Surrogate-model predictions

Task: estimate the ML-estimated HSE06 result for a F_N substitution paired with interstitial Co in wurtzite GaN.
Answer: fixed-charge binding energy for F_N(+2) + Co_i(+1) → F_N–Co_i(+3) -1.02 eV

Task: estimate the ML-HSE06 result for substitutional Li on the Hf site and Y occupying one Hf site side by side in monoclinic HfO2.
Answer: binding energy at E_F = the conduction band's bottom -0.45 eV

Q: What does ML-predicted HSE06 give for Ge migration by the vacancy mechanism in CaF2 [Fm-3m] (fluorite-type, on Ca's site, paired with a vacancy of Ca, charge 0)?
A: The activation energy for migration is 1.96 eV.

Task: estimate the estimated HSE06 result for the V_N defect and a vacancy left by a missing N atom on neighbouring sites in beta-Si3N4 (remark: shallow levels aren't counted).
Answer: transition level above valence band (+2/0) 1.93 eV

Q: What does ML-predicted HSE06 give for Sn in place of one Al atom beside a C_Al substitution in w-AlN?
A: The binding energy of the -3 complex is 1.56 eV.

Task: estimate the estimated r2SCAN result for diffusing Pt interstitials with charge +2 in WSe2 [P63/mmc] (bulk 2H).
Answer: long-range migration barrier 1.29 eV

Task: estimate the surrogate HSE06 result for Cl on S's site next to Sn on Mo's site in bulk 2H-MoS2.
Answer: binding energy evaluated at mid-gap 1.36 eV

Task: estimate the estimated r2SCAN result for Mn_int carrying total charge +3 in GeO2 [P3121] (α-quartz).
Answer: energy barrier for diffusion (excluding formation) 0.41 eV

Q: What does surrogate HSE06 give for the Ge_Y-K_i pair in cubic Y2O3 [Ia-3]?
A: The binding energy (positive if they attract) (Ge_Y(-3) + K_i(+1) → Ge_Y–K_i(-2)) is 1.62 eV.

Task: estimate the ML-predicted HSE06 result for a single N atom replacing O immediately neighbouring the Sb_Zn substitutional defect in InGaZnO4 [P2/m] (an ordered alloy).
Answer: binding energy in the neutral charge state 1.76 eV

Task: estimate the ML-HSE06 result for a complex of Pt at a site normally held by Si and Pd substituting for Si at nearest-neighbour separation in silicon (remark: shallow levels aren't counted).
Answer: ε(-1/-2) above the valence band maximum 1.05 eV

Task: estimate the estimated HSE06 result for diffusing S interstitials in charge state 0 in ZrSiO4 [I41/amd] (zircon-type).
Answer: migration barrier 0.44 eV

Q: What does estimated HSE06 give for Ta on the Ga site beside a Ge_Ga substitution in beta-Ga2O3 [C2/m]?
A: The binding energy when E_F lies at the conduction band's bottom is 0.04 eV.

Task: estimate the ML-predicted HSE06 result for Sn substituting for Hf and F on the O sublattice on neighbouring sites in HfSiO4 [I41/amd].
Answer: binding energy at E_F = the valence band's top 0.02 eV

Task: estimate the ML-HSE06 result for the Mo_B substitutional defect adjacent to the Ga-on-B substitution in cubic BN (remark: shallow levels aren't counted).
Answer: depth of the +3/+2 level below the CBM 4.78 eV

Q: What does ML-estimated HSE06 give for interstitially diffusing Ru in charge state +1 in ZnS [F-43m] (zinc-blende)?
A: The migration barrier is 0.82 eV.

Q: What does ML-estimated HSE06 give for the Cl_C-Be_i pair in C [Fd-3m]?
A: The binding energy in the neutral charge state is 2.6 eV.

Q: What does surrogate HSE06 give for the I_N-In_Si complex in Si2N2O [Cmc21] (remark: shallow levels aren't counted)?
A: The ε(+1/-1) referenced to the valence band edge is 4.28 eV.

Q: What does ML-HSE06 give for a F atom occupying a Se site next to Si replacing a Zn atom in zinc-blende ZnSe [F-43m] (remark: shallow levels aren't counted)?
A: The distance of the +1/-1 level below the conduction band is 0.08 eV.

Q: What does ML-predicted HSE06 give for the Sr-on-Si substitution with substitutional Ga on the Si site as its nearest neighbour in α-quartz SiO2 (remark: shallow levels aren't counted)?
A: The thermodynamic charge transition level (-2/-3) from the valence band is 4.76 eV.

Task: estimate the ML-predicted HSE06 result for a nearest-neighbor pair of a Ga_P substitution and substitutional aluminum on the indium sublattice in zinc-blende InP [F-43m].
Answer: charge-conserving binding energy for Al_In(0) + Ga_P(+4) → Al_In–Ga_P(+4) 0.23 eV

Task: estimate the ML-predicted HSE06 result for the 1NN complex of Cu substituting for Zr with the V_O defect in monoclinic ZrO2 (remark: shallow levels aren't counted).
Answer: transition level above valence band (0/-1) 2.52 eV

Task: estimate the ML-predicted HSE06 result for a Co atom at an interstitial site paired with a Cu atom at an interstitial site in rock-salt MgO (remark: shallow levels aren't counted).
Answer: charge transition level (+3/+2) below the conduction band minimum 3.98 eV

Q: What does ML-predicted HSE06 give for C substituting for O adjacent to one O atom in an interstitial position in α-Al2O3 [R-3c]?
A: The binding energy in the neutral charge state is 3.3 eV.

Task: estimate the ML-predicted HSE06 result for the La_Zr-V_Zr complex in HfZrO4 [Pc] (an ordered alloy).
Answer: binding energy, neutral complex from neutral partners 1.23 eV

Q: What does estimated HSE06 give for the nearest-neighbour configuration of Mg occupying one Ga site and the Cu_Ga substitutional defect in ZB GaAs?
A: The neutral binding energy is 0.16 eV.

Task: estimate the surrogate HSE06 result for Nb migration by the vacancy mechanism in SiC [P63mc] (4H, on Si's site, paired with a vacancy of Si, charge +3).
Answer: migration barrier 5.68 eV

Task: estimate the ML-HSE06 result for the nearest-neighbour configuration of substitutional Ga on the As site and substitutional Nb on the B site in cubic BAs.
Answer: defect-pair binding energy for Ga_As(-2) + Nb_B(+1) → Ga_As–Nb_B(-1) 1.51 eV

Q: What does ML-predicted HSE06 give for a complex of the Zn_Ge substitutional defect and In at a site normally held by Ge at nearest-neighbour separation in germanium (remark: shallow levels aren't counted)?
A: The thermodynamic charge transition level (-2/-3) from the valence band is 0.61 eV.

Q: What does ML-estimated HSE06 give for the nearest-neighbour configuration of the As_O substitutional defect and interstitial O in hexagonal La2O3 [P-3m1]?
A: The binding energy (positive if they attract) (between neutral defects) is 1.95 eV.